Task: estimate the ML-DFT (r2SCAN) result for the La-Ba-Pb-Ga compound LaBaPbGa (P4mm).
Answer: reflectance at 650 nm 57.4 %

Task: estimate the ML-DFT (r2SCAN) result for Sr$_{2}$MnScS$_{4}$ (strontium manganese scandium sulfide) (P2/m).
Answer: E$_{coh}$ per atom 4.81 eV per atom